Neural-network predictions for materials that may not exist:

ML-r2SCAN+rVV10 run on amorphous Ni52Al42K6 oxide (remark: a learned potential made the glass) finished: ΔE_form = -2.41 eV atom⁻¹
ML-r2SCAN+rVV10 run on non-crystalline hafnium silicon boron oxide (Hf0.63Si0.19B0.18O1.91) (remark: a learned potential made the glass) finished: ΔE_form = -3.36 eV atom⁻¹
ML-r2SCAN+rVV10 run on amorphous Sb50Si16P5Te29 (remark: a learned potential made the glass) finished: ΔE_form = 0.09 eV atom⁻¹
ML-r2SCAN+rVV10 run on non-crystalline B30.1Al7.8Mg3.3O55.8N2.9 (remark: a learned potential made the glass) finished: ΔE_form = -2.59 eV atom⁻¹
ML-r2SCAN+rVV10 run on non-crystalline yttrium hafnium oxide (Y0.51Hf0.49O1.745) (remark: a learned potential made the glass) finished: ΔE_form = -3.77 eV atom⁻¹
ML-r2SCAN+rVV10 run on non-crystalline zinc germanium indium oxide (Zn0.56Ge0.31In0.13O1.375) (remark: a learned potential made the glass) finished: ΔE_form = -1.67 eV atom⁻¹
ML-r2SCAN+rVV10 run on non-crystalline Ta-Si-O (cation ratio Ta:Si = 79:21) (remark: a learned potential made the glass) finished: ΔE_form = -3.01 eV atom⁻¹
ML-r2SCAN+rVV10 run on non-crystalline W-Al-Ca-O (cation ratio W:Al:Ca = 77:13:10) (remark: a learned potential made the glass) finished: ΔE_form = -2.41 eV atom⁻¹
ML-r2SCAN+rVV10 run on non-crystalline Sc41.9B6.3O10.9N40.9 (remark: a learned potential made the glass) finished: ΔE_form = -2.14 eV atom⁻¹
ML-r2SCAN+rVV10 run on non-crystalline aluminum zirconium silicon oxide (Al0.38Zr0.33Si0.29O1.81) (remark: a learned potential made the glass) finished: ΔE_form = -3.27 eV atom⁻¹
ML-r2SCAN+rVV10 run on non-crystalline Te-Sb-Ti-As (29 at.% Sb, 9 at.% Ti and 8 at.% As, balance Te) (remark: a learned potential made the glass) finished: ΔE_form = -0.09 eV atom⁻¹
ML-r2SCAN+rVV10 run on non-crystalline P-Te-S (32 at.% Te and 21 at.% S, balance P) (remark: a learned potential made the glass) finished: ΔE_form = 0.08 eV atom⁻¹
ML-r2SCAN+rVV10 run on non-crystalline Ge-Te-S-Si (15 at.% Te, 15 at.% S and 11 at.% Si, balance Ge) (remark: a learned potential made the glass) finished: ΔE_form = 0.03 eV atom⁻¹
ML-r2SCAN+rVV10 run on non-crystalline aluminum hafnium oxide (Al0.65Hf0.35O1.675) (remark: a learned potential made the glass) finished: ΔE_form = -3.42 eV atom⁻¹
ML-r2SCAN+rVV10 run on non-crystalline bismuth aluminum phosphorus lanthanum oxide (Bi0.59Al0.17P0.13La0.11O1.63) (remark: a learned potential made the glass) finished: ΔE_form = -2.10 eV atom⁻¹
ML-r2SCAN+rVV10 run on non-crystalline gallium zirconium hafnium oxide (Ga0.44Zr0.42Hf0.14O1.78) (remark: a learned potential made the glass) finished: ΔE_form = -3.02 eV atom⁻¹
ML-r2SCAN+rVV10 run on non-crystalline Si33.6B2.1O52.1N12.2 (remark: a learned potential made the glass) finished: ΔE_form = -2.50 eV atom⁻¹
ML-r2SCAN+rVV10 run on non-crystalline zirconium aluminum magnesium oxide (Zr0.68Al0.19Mg0.13O1.775) (remark: a learned potential made the glass) finished: ΔE_form = -3.52 eV atom⁻¹
ML-r2SCAN+rVV10 run on non-crystalline hafnium strontium tantalum oxide (Hf0.49Sr0.44Ta0.07O1.595) (remark: a learned potential made the glass) finished: ΔE_form = -3.52 eV atom⁻¹
ML-r2SCAN+rVV10 run on non-crystalline tin aluminum tantalum lanthanum oxide (Sn0.52Al0.29Ta0.13La0.06O1.89) (remark: a learned potential made the glass) finished: ΔE_form = -2.43 eV atom⁻¹
ML-r2SCAN run on a-Mo-P-Co-B (18 at.% P, 12 at.% Co and 5 at.% B, balance Mo) (remark: a learned potential made the glass) finished: ΔE_form = -0.06 eV atom⁻¹
ML-r2SCAN+rVV10 run on amorphous Zr27Te51Se22 (remark: a learned potential made the glass) finished: ΔE_form = -0.65 eV atom⁻¹
ML-r2SCAN run on amorphous Co65Hf21Ba8Ti6 (remark: a learned potential made the glass) finished: ΔE_form = -0.01 eV atom⁻¹
ML-r2SCAN+rVV10 run on non-crystalline Pb-H-N (34 at.% H and 23 at.% N, balance Pb, density 2.160 g/cm³) (remark: a learned potential made the glass) finished: ΔE_form = -0.11 eV atom⁻¹